# Approximate values from a learned model for materials that may not exist

We ran ML-r2SCAN on AgCa3CuO6 (R-3c) and found that its cohesive energy is 4.71 eV/atom.

When SrYBi2 (P4/mmm) is calculated with ML-r2SCAN+rVV10, the cohesive energy is 3.71 eV/atom.